formula & space group & system & theory & remark & result \\
\hline
triclinic RbY2CuB4S10(2-11) & P-1 & from the bulk band edges & ML-HSE & - & ionization potential 6.19 eV \\
rhombohedral Hg2TeSe & R3m & - & ML-r²SCAN+rVV10 & without LO-TO splitting & highest optical phonon frequency at Γ 159 1/cm \\